Y2TiTaGaSi (space group No. 5) / ML-DFT (r2SCAN) / magnetic moment: 0.00 μB/atom
ZnTe/Cd0.5Mg0.5S0.4375Se0.5625 heterostructure (substrate: GaSb(110)) / ML-HSE06 + spin-orbit coupling / predicted energy gap of Cd0.5Mg0.5S0.4375Se0.5625: 2.3 eV
Ra2YNbO6 (space group No. 166) / ML-r2SCAN+U shifted to the HSE06 gap / real part of the refractive index at 589 nm with the electric field perpendicular to c: 2.1
MgSe0.0625Te0.9375/Hg0.1875Cd0.8125Te on MgTe(110) / ML-HSE06 + spin-orbit coupling / predicted energy gap of MgSe0.0625Te0.9375: 2.8 eV
Sr4Sc3 (space group No. 139) / ML-DFT (r2SCAN) / longitudinal wave velocity: 3.6 km s⁻¹
Nb19Ga8N48 (space group No. 164) / ML-r2SCAN+rVV10 / density of states at the Fermi level: 0.18 per eV per atom
SrGe2P2 (space group No. 105) / ML-r2SCAN+rVV10 / single-crystal elastic constant C11: 113 GPa
Mg4CdHgSe6 (space group P1), Mg on Hg's site, in the growth that favours it most / ML-r2SCAN with HSE06 band edges (remark: further charges may be stable) / ΔE_f(q = +2) with the Fermi energy at the VBM: 0.6 eV